Estimates from a network trained on simulations for materials that may not exist (not first-principles results).

ML-HSE06 hybrid DFT run on Na3BO3(10-11) surface (P63/m), from the bulk band edges finished: electron affinity χ = -0.1 eV
ML-HSE06 hybrid DFT run on Li2NiSnS4(010) surface (Pc), from the bulk band edges finished: electron affinity χ = 4.2 eV
ML-r2SCAN+rVV10 run on Ag2In2Se3S(001) surface (C2), from the bulk band edges finished: electron affinity χ = 5.2 eV
ML-r2SCAN+U run on NiMnSi2O6(001) surface (C2/c), from the bulk band edges finished: electron affinity χ = 2.7 eV